Surrogate-model predictions for possibly hypothetical materials

We ran ML-r2SCAN+U on CsZnFe₂Ge₂As₂O₁₃ (P2₁/c) and found that its hole eff. mass is 24.6 m_0.
We ran ML-r²SCAN on KEuO₂ (P2₁) and found that its hole eff. mass is 4.0 m_0.
When Si₂O(BO₃)₂ (Cm) is calculated with ML-r2SCAN+rVV10, the hole eff. mass is 5.8 m_0.
We ran ML-r2SCAN+U on Li₂InVF₆ (P1) and found that its hole eff. mass is 6.7 m_0.
When H8C10N5 (P43) is calculated with ML-r2SCAN+rVV10, the hole eff. mass is 8.8 m_0.
When Pd₉O₂(SeO₃)₄I₆ (C2/c) is calculated with ML-r²SCAN, the hole eff. mass is 2.99 m_0.
We ran ML-r2SCAN+U+rVV10 on Cs₂Na₄MnCl₈ (Pbca) and found that its hole eff. mass is 14.2 m_0.
When C₈H₂₀F₆As₄O₆PRh₂ (P-1) is calculated with ML-r2SCAN+rVV10, the hole eff. mass is 10.9 m_0.
When MnNi₂TeH₂N₄ (P-1) is calculated with ML-r²SCAN, the hole eff. mass is 2.31 m_0.
When Mg₂Y₂S₅ (R3m) is calculated with ML-r2SCAN+rVV10, the hole eff. mass is 1.28 m_0.
We ran ML-r²SCAN on Mg3ZnO4 (I4/mmm) and found that its hole eff. mass is 1.04 m_0.
When Sr(NH₂)₂ (I4₁/amd) is calculated with ML-r²SCAN, the hole eff. mass is 1.95 m_0.
When RbBaBrO₄ (I4mm) is calculated with ML-r²SCAN, the hole eff. mass is 3.3 m_0.
We ran ML-r²SCAN on Sr3ZnSi2 (P21/c) and found that its hole eff. mass is 1.56 m_0.
We ran ML-r2SCAN, without spin-orbit coupling, averaged at 300 K, over all directions on ScCo₂BiSe₆ (Pnma) and found that its avg. m_h* is 0.97 m_0.
When Ra2SeS (R-3m) is calculated with ML-r2SCAN+rVV10, the hole eff. mass is 1.20 m_0.
We ran ML-r2SCAN+rVV10 on Se₁₉H₁₆F₄S (P-1) and found that its hole eff. mass is 3.9 m_0.
We ran ML-r2SCAN+U on BaMnSi₃O₉ (P-6c2) and found that its hole eff. mass is 3.7 m_0.
When Sb₂S₅ (Cmcm) is calculated with ML-r²SCAN, the hole eff. mass is 0.87 m_0.
We ran ML-r2SCAN+rVV10 on Cs₆PtGa₄S₁₀ (C2/m) and found that its hole eff. mass is 10.1 m_0.
We ran ML-r²SCAN on Y₃InGe₂Se₃S₆ (P-1) and found that its hole eff. mass is 1.70 m_0.
We ran ML-r²SCAN on NaCdAlP₂ (P2/m) and found that its hole eff. mass is 0.62 m_0.
When LaAcS₄ (P4₂/mcm) is calculated with ML-r2SCAN+rVV10, the hole eff. mass is 0.69 m_0.
When BeB12H12 (P62) is calculated with ML-r²SCAN, the hole eff. mass is 8.7 m_0.